Estimates from a network trained on simulations for known or invented materials (not calculations).

1. CaLaNi2Pb2 [Imm2, no. 44]: ML-r²SCAN imaginary part of the dielectric function at 633 nm 15.9
2. MnCrSb5N [I-4, no. 82]: ML-r²SCAN imaginary part of the dielectric function at 633 nm 23.9
3. Ba2Zn3 [Cmcm, no. 63]: ML-r²SCAN imaginary part of the dielectric function at 633 nm 9.0
4. LaAl2Zn3Pd4Pt14 [Pmmm, no. 47]: ML-r²SCAN imaginary part of the dielectric function at 633 nm 26.5
5. MgHfAl2 [Cmcm, no. 63]: ML-r²SCAN imaginary part of the dielectric function at 633 nm 25.8
6. MgGa3Al4 [Pmna]: ML-r²SCAN imaginary part of the dielectric function at 633 nm 25.7
7. SrLaIn2Te6Pb3 [R-3m, no. 166]: ML-r²SCAN imaginary part of the dielectric function at 633 nm 10.3
8. Ti4GaB2S [P-6m2, no. 187]: ML-r²SCAN imaginary part of the dielectric function at 633 nm 18.1